Machine-learning estimates, not calculations

Task: estimate the ML-r²SCAN+rVV10 result for P4/mbm Nb3Si2(110) on Cmc21 Ag2GeS3(100) (remark: this method failed a lab check: work of separation).
Answer: work of separation W_sep 2.45 J m⁻²